V<sub>2</sub>AsTe<sub>3</sub>Cl(0001) in P3m1, trigonal by ML-r2SCAN+D4 => surface formation energy 0.11 J/m^2
Se in Fm-3m, cubic, Cr at infinite dilution by ML-r2SCAN meta-GGA => dissolution energy from the elemental solute -1.67 eV
monolayer PtS<sub>2</sub> contacted by ZrSiSe by ML-r2SCAN+rVV10 with HSE06 band edges (remark: this method failed a lab check) => barrier height Φ<sub>Bn</sub> 0.79 eV
Ca<sub>2</sub>Fe<sub>12</sub>C<sub>5</sub> in P6/mmm, hexagonal, Fe vacancy diffusion, path: the easiest by ML-r2SCAN on a learned potential's paths => activation energy for migration 1.54 eV
SrCuF4 in I41/amd by ML-r2SCAN, quasi-harmonic to first order => direction-averaged linear expansion coefficient α<sub>L</sub>(300 K) computed with the r2SCAN functional 14.1 ppm/K
zirconium in platinum at 700 K by ML-r2SCAN meta-GGA => free energy of grain boundary segregation -0.16 eV
Si<sub>2</sub>N<sub>2</sub>O(010) on PtIn<sub>2</sub>(111) by ML-r2SCAN+rVV10 (remark: this method failed a lab check) => ideal work of separation (W<sub>sep</sub>) 1.49 J/m^2
La<sub>12</sub>Ni<sub>5</sub>Bi(001) in Immm, orthorhombic by ML-RPBE => ΔE_H (RPBE) -0.71 eV
La<sub>2</sub>Cu<sub>2</sub>O<sub>2</sub>TeS in P4mm, tetragonal, Mg dopant on a La site by ML-r2SCAN with HSE06 band edges (remark: further charges may be stable) => (0/-1) charge transition level above the VBM 0.01 eV
amorphous Zn50Ge40S10 oxide by ML-r2SCAN meta-GGA (remark: a learned potential made the glass) => total dielectric constant (electronic + ionic) 9.8
RbFeF3 in Cmcm by ML-r2SCAN+U and HSE06 => static dielectric constant κ 7.1
W<sub>0.64</sub>Si<sub>0.36</sub>O<sub>2.64</sub> glass by ML-r2SCAN+rVV10 (remark: a learned potential made the glass) => modulus of elasticity in tension 41.0 GPa